A machine-learned model estimated all of the following values to approximate the stated functional; they are not calculations or measurements. Some random noise has been added.

Property: relaxed separation work; system: Pd(001) deposited over phosphorus at 0.75 monolayer coverage on SrMoO3(110) (cubic perovskite type) (remark: not checked against measurements); ML-predicted r2SCAN value: 1.3 J/m².
The association energy (neutral pair from neutral constituents, positive if bound) for N replacing Te adjacent to P replacing Te (NTe–PTe) in zinc-blende CdTe (F4̄3m), according to ML-predicted HSE06, is 0.1 eV.
If ML-predicted r2SCAN+rVV10 is used for the interface between Sb(0001) and ZrO2-terminated BaZrO3(001) (cubic perovskite type) containing 4.9e14 atoms/cm² of chromium (remark: this method failed a lab check: a work of adhesion's change between two substrates), the resulting impurity-modified work of separation is about 0.9 J/m².
System: the aluminum-on-Si substitution where Cd meets Si(100) (remark: an idealized interface); functional: ML-predicted r2SCAN; segregation energy per dopant atom: about -1.2 eV.
In the ML-predicted r2SCAN description of the Ni2Ge/Ge(110) interface with one arsenic atom in place of a host Ge atom (remark: an idealized interface), the solute segregation energy (energy with the dopant at its preferred interface site less that with it in the semiconductor) is -1.1 eV.
With the ML-predicted HSE06 functional, the pairing energy (energy released on pairing) for neutral pair from neutral constituents for a complex of a tungsten dopant on a silicon site and a niobium dopant on a silicon site in zinc-blende GeSi (ordered alloy structure) works out to 1.9 eV.
If ML-predicted r2SCAN is used for the C_i defect at the plane of contact between CaSi and Si(110) (remark: an idealized interface), the resulting energy of segregation (dopant at the optimal interface site minus dopant in the semiconductor) is -1.34 eV.
Evaluating the segregation energy for aluminum on a host lattice site at the Si(100) face beneath a layer of a-Mg0.8Al0.2O1.1 (remark: an idealized interface; a learned potential made the glass) with ML-predicted r2SCAN gives about -1.2 eV.
Within ML-predicted HSE06, the pair binding energy for neutral pair from neutral constituents (positive if bound) for Cr on Si's site next to Li on Si's site in beta-Si3N4 (P63/m) comes to 2.48 eV.
The ML-predicted r2SCAN functional places the interfacial dopant segregation energy for the carbon-on-Si substitution placed at the Zr (hcp)-on-Si(111) interface (remark: an idealized interface) at -1.4 eV.
For a film of Ag(111) on SiO2(111) (α-cristobalite structure) with boron at 0.20 monolayer coverage at the interface (remark: this method failed a lab check: a work of adhesion's change between two substrates), the relaxed adhesion energy (work per area to split the interface, minimized over which surface keeps the impurity) at the ML-predicted r2SCAN+rVV10 level of theory is 0.8 J/m².
According to ML-predicted HSE06, the sequential binding energy (energy with which the preformed neutral cluster holds one further neutral interstitial) for the complex formed when a single copper interstitial joins the SiV complex in Ge equals about 3.8 eV.
The predicted energy of segregation (dopant at the optimal interface site minus dopant in the semiconductor) for interstitial chromium at the Si(111) face beneath a layer of Re (hcp) (remark: an idealized interface), using ML-predicted r2SCAN, is -2.2 eV.
The E_bind (neutral defects, > 0 is attractive) obtained with ML-predicted HSE06 for the Sn-Nb pair (SnGa–NbGa) in monoclinic gallia is about -0.3 eV.
If ML-predicted HSE06 is used for H substituting for O adjacent to Si substituting for In in bixbyite In<sub>2</sub>O<sub>3</sub>, the resulting E<sub>bind</sub> for neutral defects (energy cost of separating the pair) is 0.76 eV.
For reference, the ML-predicted r2SCAN segregation energy (best interface site versus semiconductor bulk, negative values favour pile-up) for beryllium at a site normally held by Si in the interfacial region of HfGe2/Si(110) (remark: an idealized interface) is -1.8 eV.
Result for Be on Ge's site next to Ca on Ge's site in diamond-cubic Ge (Fd-3m), ML-predicted HSE06 level, association energy (positive if bound) for neutral defects: about 1.3 eV.
For a system consisting of Bi on O's site next to Pt on Si's site in Si2N2O (Cmc21), the ML-predicted HSE06 Eb (> 0 is attractive) for neutral pair from neutral constituents is about 3.33 eV.
